Estimates from a network trained on simulations for possibly hypothetical materials (not first-principles results):

GaAlAsP (R3m) by an ML model of an optimally tuned hybrid with spin-orbit coupling → predicted band gap 2.10 eV
BaF2(111) [Fm-3m] on Cu(111) [Fm-3m] by ML-r²SCAN+rVV10 (remark: this method failed a lab check) → ideal work of separation (W_sep) 0.68 J m⁻²